{"compound": "BaCaGe", "space_group": "P4/nmm", "system": "(001) surface", "method": "an ML model of the study of adsorption in HSE06 (starting from r²SCAN's structures)", "ΔE_S* (HSE06) [eV]": -1.88}
{"compound": "(110)-oriented Ag9Zn2Al surface", "space_group": "P4/mmm, #123", "method": "ML-RPBE", "E_ads(H) from RPBE [eV]": 0.16}